## Er5BS4 (space group #36)
ML-hybrid DFT (HSE06) results
remark: 4f levels left out
estimated E_gap: 0.0 eV

## NaBaZr2F11 (space group #88)
ML-hybrid DFT (HSE06) results
estimated E_gap: 8.5 eV

## KMgCdAlTe4 (space group #82)
ML-hybrid DFT (HSE06) results
estimated E_gap: 2.5 eV

## Co3Ta4Se12 (space group #2)
ML-hybrid DFT (HSE06) results
estimated E_gap: 0.0 eV

## CuScGeO3 (space group Pnma)
ML-hybrid DFT (HSE06) results
estimated E_gap: 2.8 eV

## KGe3As3 (space group #159)
ML-hybrid DFT (HSE06) results
estimated E_gap: 1.1 eV

## Ba2LaTiSbO8 (space group #9)
ML-hybrid DFT (HSE06) results
estimated E_gap: 4.6 eV

## Ca2Be3Zn5Sn10As20 (space group R3m)
ML-hybrid DFT (HSE06) results
estimated E_gap: 0.4 eV